Estimated by a model fitted to DFT

1. polar orthorhombic HfO2, Re substituting for Hf paired with Si at a site normally held by Hf at nearest-neighbour distance: ML-predicted HSE06 association energy for Re_Hf(0) + Si_Hf(0) → Re_Hf–Si_Hf(0) 0.14 eV